* O2RbSc (space group R-3m, No. 166), oxygen self-interstitial: ML-r2SCAN with HSE06 band edges (remark: further charges may be stable) transition level above valence band (+1/0) 0.81 eV
* CrO3 (space group Ama2, No. 40), chlorine atom occupying an oxygen lattice site: ML-HSE (remark: further charges may be stable) transition level above valence band (+1/0) 1.46 eV
* SrTiSn2O5 (space group C2/m), Nb on Ti's site: ML-r2SCAN with HSE06 band edges (remark: further charges may be stable) transition level above valence band (+1/0) 1.85 eV
* ClGa3Ge3Na4O12 (space group P-43n, No. 218), selenium atom occupying a chlorine lattice site: ML-HSE (remark: further charges may be stable) transition level above valence band (+1/0) 1.31 eV
* Ni3O7Ti2 (space group R3, No. 146), silicon atom occupying a titanium lattice site: ML-HSE (remark: further charges may be stable) transition level above valence band (+1/0) 0.54 eV
* GeMg2O4 (space group Fd-3m, No. 227), chlorine atom occupying an oxygen lattice site: ML-r2SCAN with HSE06 band edges (remark: further charges may be stable) transition level above valence band (+1/0) 4.39 eV
* AuNa2Sb (space group Cmcm, No. 63), selenium atom occupying an antimony lattice site: ML-r2SCAN+rVV10 with HSE06 band edges (remark: further charges may be stable) transition level above valence band (+1/0) 0.65 eV
* MgZn3O4 (space group Cm), Al on Mg's site: ML-r2SCAN with HSE06 band edges (remark: further charges may be stable) transition level above valence band (+1/0) 3.03 eV
* O4SnSr2 (space group Cmce, No. 64), samarium atom occupying a strontium lattice site: ML-r2SCAN with HSE06 band edges (remark: further charges may be stable; 4f levels left out) transition level above valence band (+1/0) 4.60 eV
* Ag6O25Tl4Zn10 (space group C2, No. 5), zinc vacancy: ML-HSE (remark: further charges may be stable) transition level above valence band (+1/0) 0.80 eV
* AlO4Ta (space group Pbcn, No. 60), titanium atom occupying an aluminum lattice site: ML-r2SCAN with HSE06 band edges (remark: further charges may be stable) transition level above valence band (+1/0) 3.82 eV
* Y2O3 (space group Ia-3), Zr on Y's site: ML-PBE0 (remark: further charges may be stable) transition level above valence band (+1/0) 5.41 eV